Task: estimate the ML-r²SCAN result for the GeMnNi<sub>4</sub>(1-11) surface in P1, #1.
Answer: surface energy 1.77 J/m2